{"formula": "Cs4SiTe4", "sg": "No. 143", "xc": "ML-r²SCAN, quasi-harmonic to first order", "direction-averaged linear expansion coefficient αL(300 K) computed with the r2SCAN functional [10⁻⁶/K]": 28.0}